A fitted model's guesses for real and hypothetical materials (not first-principles results):

formula  space group  functional  estimated band gap [eV]
C<sub>11</sub>H<sub>14</sub>BrN<sub>3</sub>O<sub>3</sub>Te  P-1, no. 2  ML-DFT-HSE06  3.42
CdAgOCl  P-4m2, no. 115  ML-HSE06+D3  1.48